Predictions of a model fitted to DFT (not simulated directly)

| crystal | space group | case | method | remark | result |
|---|---|---|---|---|---|
| brownmillerite-type Ca2Al2O5 (110)/orthorhombic antiperovskite Sr3SiO (100) interface | - | - | ML-r2SCAN+rVV10 with HSE06 band edges | - | valence band lineup (film measured from the substrate) -3.8 eV |
| elemental tin (Sn) | No. 141 | gallium dissolved at low concentration | ML-DFT-r2SCAN | - | enthalpy of dissolution of the solute from its elemental form 0.3 eV |
| RbTi2N2 (rubidium titanium nitride) | No. 71 | (103) surface plane | ML-DFT-PBEsol | - | vacuum work function 2.4 eV |
| Ag2CuAlO4 (silver copper aluminum oxide) | No. 10 | F at the O position, in the growth that favours it most | ML-r2SCAN with HSE06 band edges | further charges may be stable | defect formation energy at mid-gap 0.8 eV |
| InxAl1−xAs (x = 0.625)/Al0.5Ga0.5As0.125Sb0.875 heterostructure, coherently strained to (001)-oriented ZnTe | - | - | ML-HSE06 + spin-orbit coupling | this method failed a lab check | valence band lineup (first layer measured from the second layer) -0.5 eV |
| P41212 TeO2(100) on I4/mmm SrO2(001) | - | - | ML-r2SCAN+rVV10 | this method failed a lab check | work of separation per unit area 0.4 J/m^2 |
| Zr3C2As2 | No. 166 | (0001) surface plane | ML-DFT-PBEsol | - | surface energy σ 0.3 J/m^2 |
| amorphous Zn0.71Ga0.13Sn0.08In0.08O1.185 | - | - | ML-r2SCAN+rVV10 | a learned potential made the glass | elastic modulus (E) 100 GPa |
| LiOTf (LiCSO3F3) | No. 2 | - | ML-r2SCAN+rVV10 | - | effective mass of holes 15 mₑ |
| Gd-Zn-Pd compound Gd3Zn11Pd7 | No. 156 | - | ML-DFT-r2SCAN | - | modulus of elasticity in shear 32 GPa |
| P213 CoSi(100) on I-4 ZnAl2Se4(001) | - | - | ML-r2SCAN+rVV10 with HSE06 band edges | this method failed a lab check | Schottky barrier Φ_n 1.6 eV |
| GaTi2TaO8 (gallium titanium tantalum oxide) | No. 13 | - | ML-DFT-r2SCAN | - | electron effective mass m* 3 mₑ |
| MgNiRuAl | F-43m | - | ML-DFT-r2SCAN | - | predicted VBM–CBM gap 0.0 eV |
| Nd6Ti2NbNi6Sn4 | No. 127 | - | ML-DFT-r2SCAN | - | B_0 87 GPa |
| Ce4Te3 (cerium telluride) | No. 63 | - | ML-DFT-r2SCAN | - | predicted VBM–CBM gap 0.0 eV |
| Be16ZnHg3Te20 | C2 | - | ML-DFT-r2SCAN | - | modulus of elasticity in shear 33 GPa |
| Y-Be compound YBe2 | No. 97 | (211) surface plane | ML-DFT-r2SCAN | - | vacuum work function 3.2 eV |
| pavonite (AgBi3S5) | - | (20-1) surface plane | ML-r2SCAN+rVV10 | - | ionization energy 5.0 eV |
| RbErMgCl6 | P312 | - | ML-HSE06, on the structure from r2SCAN+rVV10 | - | optical dielectric constant ε_∞ calculated with HSE06 2.5 |
| Lu-W-Bi compound Lu6WBi2 | No. 189 | - | ML-DFT-r2SCAN | - | plasma frequency ω_p 1.4 eV |
| BaLa2O4 (barium lanthanum oxide) | No. 14 | Mg at the La position | ML-r2SCAN with HSE06 band edges | further charges may be stable | transition level ε(0/-) measured from the VBM 0.9 eV |
| Ru (0001) coating on Ta2O5 (100) (B-type pentoxide structure) | - | - | ML-r2SCAN+rVV10 | this method failed a lab check | interface separation energy 1.4 J/m^2 |
| Hf2Zr5N8 (hafnium zirconium nitride) | No. 119 | - | ML-DFT-r2SCAN | - | modulus of elasticity in shear 166 GPa |
| KPd2S3 | P-3m1 | neutral Pd vacancy, Pd-rich | ML-DFT-r2SCAN | - | E_f 2.2 eV |
| Fe in Al at 500 K | - | - | ML-DFT-r2SCAN | - | free energy change per solute atom on segregation from the bulk to grain boundaries -0.4 eV |
| In0.25Al0.75Sb/In0.8125Al0.1875As0.875Sb0.125 on In0.7Al0.3As(001) | - | - | ML-HSE06 + spin-orbit coupling | this method failed a lab check | conduction band lineup (second layer measured from the first layer) -0.9 eV |
| C16H12CoN8 | No. 2 | - | ML-r2SCAN+rVV10 | - | effective mass of holes 12 mₑ |
| InTe | P42/mnm | (100) surface | ML-DFT-r2SCAN | - | surface energy σ 0.2 J/m^2 |
| Si0.21875Ge0.78125/Si0.9375Ge0.0625 on Si0.375Ge0.625(001) | - | - | ML-HSE06 + spin-orbit coupling | this method failed a lab check | valence band lineup (first layer measured from the second layer) 0.5 eV |
| Rb2K2HgP2 (rubidium potassium mercury phosphide) | No. 166 | - | ML-DFT-r2SCAN | - | electron effective mass m* 0.3 mₑ |
| La4Al3CuPt3Au11 | No. 8 | - | ML-DFT-r2SCAN | - | B_0 111 GPa |
| CaHPO3·6H2O | R3 | - | ML-r2SCAN+rVV10 | - | electron effective mass m* 0.6 mₑ |